Machine-learning estimates, not calculations

At the estimated HSE06 level, the Mg_Zn-Si_In pair in crystalline InGaZnO4, with Ga and Zn ordered in rows shows a binding energy (positive if they attract) (Mg_Zn(0) + Si_In(+1) → Mg_Zn–Si_In(+1)) of 0.08 eV.
According to ML-HSE06, the Al_C-Cl_C complex in 4H-SiC has a pair binding energy (Al_C(-1) + Cl_C(+1) → Al_C–Cl_C(0)) of 0.85 eV.
According to ML-HSE06, a Cu_i interstitial next to interstitial oxygen in monoclinic HfO2 has a binding energy, neutral complex from neutral partners of 3.91 eV.
At the ML-predicted HSE06 level, the Nb_Sn-Y_Sn pair in tetragonal rutile SnO2 shows a binding energy of the pair in charge state 0 of 0.77 eV.
According to ML-estimated HSE06, the Fe_Ga substitutional defect immediately neighbouring one Mn atom in place of a host Ga atom in wurtzite GaN has a neutral-state association energy of 0.22 eV.
According to estimated HSE06, a Ge vacancy beside a Cl atom occupying an O site in argutite (GeO2) has a binding energy of the complex formed via Cl_O(+1) + v_Ge(-3) → Cl_O–v_Ge(-2) of 3.25 eV.
According to ML-estimated HSE06, N at a site normally held by Si next to one Na atom in an interstitial position in silicon has an energy gain upon N_Si(0) + Na_i(+1) → N_Si–Na_i(+1) of 0.31 eV.
According to ML-predicted HSE06, phosphorus at a silicon site paired with tin at a silicon site in β-Si3N4 has a binding energy of the complex formed via P_Si(+1) + Sn_Si(0) → P_Si–Sn_Si(+1) of 0.14 eV.
At the ML-HSE06 level, a Cl atom occupying a N site next to a Ti atom occupying an Al site in wurtzite AlN shows an energy released by the reaction Cl_N(0) + Ti_Al(0) → Cl_N–Ti_Al(0) of 1.46 eV.
According to ML-estimated HSE06, an Ag_Zn substitution next to La substituting for Zn in wurtzite ZnO has an energy lowering upon pairing, Ag_Zn(-1) + La_Zn(+1) → Ag_Zn–La_Zn(0) of 0.54 eV.
According to ML-predicted HSE06, Sr replacing a Hf atom next to a vacant Zr site in Hf0.5Zr0.5O2 in hafnia's polar orthorhombic form, with Hf and Zr in alternate (001) planes has a neutral-state association energy of 1.81 eV.
According to ML-HSE06, the nearest-neighbour pair of a single Sb atom replacing Si and Nb occupying one Si site in alpha-quartz SiO2 in P3221 has a complex binding energy for total charge +1 of 0.44 eV.
According to ML-estimated HSE06, Si occupying one W site and Nb at a site normally held by W on neighbouring sites in 2H-WSe2 in P63/mmc has a binding energy at E_F = mid-gap of -0.29 eV.
At the ML-estimated HSE06 level, Ag on the Ga sublattice immediately neighbouring an interstitial Li atom in zinc-blende GaSb shows a binding energy for Ag_Ga(-1) + Li_i(+1) → Ag_Ga–Li_i(0) of 0.44 eV.
According to ML-HSE06, a nearest-neighbor pair of a Zn atom occupying a Ge site and a Ru atom occupying a Ge site in Ge-I has a binding energy (Fermi level at the conduction band's bottom) of 0.77 eV.
At the estimated HSE06 level, substitutional barium on the zirconium sublattice next to a W_Zr substitution in monoclinic ZrO2 shows a defect-pair binding energy for Ba_Zr(-2) + W_Zr(0) → Ba_Zr–W_Zr(-2) of 0.2 eV.
According to surrogate HSE06, a nearest-neighbor pair of N replacing a P atom and Ag substituting for In in zinc-blende InP in F-43m has a neutral complex dissociation energy of 0.23 eV.
According to estimated HSE06, one Fe atom in place of a host Al atom as a nearest neighbour of a single As atom replacing Al in α-Al2O3 has a binding energy associated with As_Al(0) + Fe_Al(-1) → As_Al–Fe_Al(-1) of 0.25 eV.
At the surrogate HSE06 level, the W_B-O_i pair in h-BN in P63/mmc shows a neutral complex dissociation energy of 3.8 eV.
According to ML-estimated HSE06, the Mg_Ge-Sn_Si complex in zinc-blende SiGe (an ordered alloy) has a binding energy, neutral complex from neutral partners of 0.59 eV.
At the ML-HSE06 level, the first-neighbour pair formed by one Fe atom in an interstitial position and Ca occupying one Mo site in bulk 2H-MoS2 shows a pair binding energy (Ca_Mo(-1) + Fe_i(+2) → Ca_Mo–Fe_i(+1)) of 1.51 eV.
According to ML-predicted HSE06, the Ca-on-La substitution as a nearest neighbour of Hf on the Al sublattice in rhombohedral perovskite LaAlO3 has a binding energy with pair and constituents neutral of 5.35 eV.
At the surrogate HSE06 level, a Be_B substitution next to substitutional Ta on the B sublattice in c-BAs shows a binding energy at E_F = the valence band's top of 0.95 eV.
According to ML-predicted HSE06, the C_Ga-Sn_Ga complex in β-Ga2O3 has a binding energy with the Fermi level at mid-gap of -0.12 eV.
According to ML-HSE06, Cl occupying one Se site paired with Ge occupying one Zn site at nearest-neighbour distance in zinc-blende ZnSe has a fixed-charge binding energy for Cl_Se(+1) + Ge_Zn(+2) → Cl_Se–Ge_Zn(+3) of -0.99 eV.
According to estimated HSE06, the 1NN complex of the Mg-on-La substitution with one Y atom in place of a host La atom in hexagonal La2O3 has a binding energy of the +1 complex of 0.31 eV.
According to surrogate HSE06, Ga at a site normally held by Mg in the first coordination shell of a single Sc atom replacing Mg in MgO in Fm-3m has a binding energy (attraction positive) for Ga_Mg(-1) + Sc_Mg(+1) → Ga_Mg–Sc_Mg(0) of 0.68 eV.